Q: What does ML-r²SCAN give for Ba2OS (I-42d) (remark: without LO-TO splitting)?
A: The maximum zone-center phonon frequency (no LO-TO splitting) is 331 1/cm.

Task: estimate the ML-r2SCAN+U+rVV10 result for Mn2InSi4BrO13 (Pm) (remark: without LO-TO splitting).
Answer: maximum zone-center phonon frequency (no LO-TO splitting) 1159 1/cm

Q: What does ML-r2SCAN+rVV10 give for CsKO (P213) (remark: without LO-TO splitting)?
A: The maximum zone-center phonon frequency (no LO-TO splitting) is 285 1/cm.

Q: What does ML-r²SCAN give for YSiO2N (C2/c) (remark: without LO-TO splitting)?
A: The maximum zone-center phonon frequency (no LO-TO splitting) is 1063 1/cm.

Task: estimate the ML-r2SCAN+rVV10 result for Ba2AuI7 (P-1) (remark: without LO-TO splitting).
Answer: maximum zone-center phonon frequency (no LO-TO splitting) 171 1/cm

Task: estimate the ML-r²SCAN result for Ba2Pd(OH)6 (P21/c) (remark: without LO-TO splitting).
Answer: maximum zone-center phonon frequency (no LO-TO splitting) 3775 1/cm

Task: estimate the ML-r2SCAN+U result for La2SnO2Se3 (Pnma) (remark: without LO-TO splitting).
Answer: maximum zone-center phonon frequency (no LO-TO splitting) 485 1/cm

Task: estimate the ML-B3LYP result for K2SrTi10O22 (Cm) (remark: without LO-TO splitting).
Answer: maximum zone-center phonon frequency (no LO-TO splitting) 930 1/cm

Task: estimate the ML-PBEsol+U result for NiMn(PO4)2 (P21/m) (remark: without LO-TO splitting).
Answer: maximum zone-center phonon frequency (no LO-TO splitting) 1174 1/cm

Q: What does ML-r²SCAN give for In8O (Cm) (remark: without LO-TO splitting)?
A: The maximum zone-center phonon frequency (no LO-TO splitting) is 332 1/cm.

Task: estimate the ML-r²SCAN result for Sr2HfTeWO9 (Cc) (remark: without LO-TO splitting).
Answer: maximum zone-center phonon frequency (no LO-TO splitting) 890 1/cm

Q: What does ML-r²SCAN give for Pt2ZrSn (Fm-3m) (remark: without LO-TO splitting)?
A: The maximum zone-center phonon frequency (no LO-TO splitting) is 158 1/cm.

Q: What does ML-r²SCAN give for KYO2 (C2/c) (remark: without LO-TO splitting)?
A: The maximum zone-center phonon frequency (no LO-TO splitting) is 507 1/cm.

Q: What does ML-r²SCAN give for HoCo2Rh (R-3m) (remark: without LO-TO splitting)?
A: The maximum zone-center phonon frequency (no LO-TO splitting) is 288 1/cm.

Q: What does ML-r²SCAN give for Ta5InSiC (I4/mcm) (remark: without LO-TO splitting)?
A: The maximum zone-center phonon frequency (no LO-TO splitting) is 677 1/cm.

Q: What does ML-r2SCAN+rVV10 give for cesium tetrathioantimonate (P-3) (remark: without LO-TO splitting)?
A: The maximum zone-center phonon frequency (no LO-TO splitting) is 387 1/cm.

Task: estimate the ML-r2SCAN+U result for In3FeBi6O15 (P42/mcm) (remark: without LO-TO splitting).
Answer: maximum zone-center phonon frequency (no LO-TO splitting) 673 1/cm

Q: What does ML-r2SCAN+rVV10 give for In5Bi4O13F (P4/nmm) (remark: without LO-TO splitting)?
A: The maximum zone-center phonon frequency (no LO-TO splitting) is 699 1/cm.

Task: estimate the ML-r2SCAN+rVV10 result for Bi2Sb2Te3 (Cmmm) (remark: without LO-TO splitting).
Answer: maximum zone-center phonon frequency (no LO-TO splitting) 151 1/cm

Q: What does ML-r²SCAN give for Sr2Mg3AlSbSeO8 (I4mm) (remark: without LO-TO splitting)?
A: The maximum zone-center phonon frequency (no LO-TO splitting) is 791 1/cm.

Q: What does ML-r²SCAN give for Ca3Y2Si3O12 (Ia-3d) (remark: without LO-TO splitting)?
A: The maximum zone-center phonon frequency (no LO-TO splitting) is 975 1/cm.

Task: estimate the ML-r2SCAN+rVV10 result for Tl3AsS3 (I4/m) (remark: without LO-TO splitting).
Answer: maximum zone-center phonon frequency (no LO-TO splitting) 347 1/cm

Task: estimate the ML-r²SCAN result for La2Ni2Co (Immm) (remark: without LO-TO splitting).
Answer: maximum zone-center phonon frequency (no LO-TO splitting) 192 1/cm

Q: What does ML-r2SCAN+rVV10 give for Nd3AsSe3 (I4132) (remark: without LO-TO splitting)?
A: The maximum zone-center phonon frequency (no LO-TO splitting) is 200 1/cm.